Surrogate-model predictions

Compound, Space group, System, Theory, Result
zinc-blende GaP, -, F on P's site next to Zn on Ga's site, ML-predicted HSE06, binding energy (Fermi level at mid-gap) 1.15 eV
wurtzite AlN, -, one C atom in place of a host N atom as a nearest neighbour of W on the Al sublattice, surrogate HSE06, charge-neutral pair binding energy 3.7 eV
zinc-blende GaAs, -, Zn on Ga's site next to interstitial F, ML-HSE06, reaction energy gain for Zn_Ga(-1) + F_i(-1) → Zn_Ga–F_i(-2) -0.35 eV
zinc-blende BN, -, substitutional S on the N site in the first coordination shell of a single I atom replacing N, estimated HSE06, association energy for I_N(0) + S_N(+1) → I_N–S_N(+1) 0.08 eV
diamond, -, Mn_i defect and Ge on the C sublattice on neighbouring sites, ML-predicted HSE06, neutral binding energy 0.57 eV
α-Al2O3, -, B at an Al site next to Mg on the Al site, estimated HSE06, complex binding energy for total charge +2 0.72 eV
bixbyite Y2O3, -, chlorine on the oxygen site next to iron on the yttrium site, ML-HSE06, fixed-charge binding energy for Cl_O(+1) + Fe_Y(-1) → Cl_O–Fe_Y(0) 1.31 eV
monoclinic HfO2, P21/c, Cd on Hf's site next to W on Hf's site, ML-predicted HSE06, binding energy (positive if they attract) (Cd_Hf(-1) + W_Hf(+2) → Cd_Hf–W_Hf(+1)) 0.78 eV